Provenance: each value below was estimated by a machine-learned model emulating the named method, and none was calculated or measured. Some random noise has been added.

The table lists the ML-predicted hybrid DFT (HSE06) total vacancy-dopant binding energy for a complex of one vacancy and one Be and one Ge on adjoining lattice sites in diamond cubic Si (Fd-3m) (remark: all defects neutral) as about 2.0 eV.
Our ML-predicted r2SCAN+rVV10 estimate of the interfacial work of separation (both surfaces relaxed, impurity retained by the one that binds it more strongly) for a layer of Au (111) on a substrate of NbSi2 (11-21) with 9.5e14 H atoms per square centimetre sandwiched between them (remark: this method has passed no lab check, and failed one on pairs that react) is 1.4 J m-2.
For C occupying one Si site at the Pt (fcc)/SiGe (110) interface (remark: an idealized interface), ML-predicted DFT (r2SCAN) gives the segregation energy (negative when the best interface site is more stable than a site inside the semiconductor) as -0.2 eV.
ML-predicted DFT (r2SCAN) | the interface between Ga (010) and Sr-terminated SrVO3 (001) containing an amount of H equivalent to 0.38 ML (remark: not checked against measurements) | relaxed work of separation | 0.52 J m-2
Using ML-predicted DFT (r2SCAN), we find that the interfacial segregation energy (energy at the preferred interface site, taking the semiconductor interior as zero) for the Te-on-Si substitution at the interface that Si (111) forms with WGe2 (MoSi2 type) (remark: an idealized interface) is about -1.9 eV.
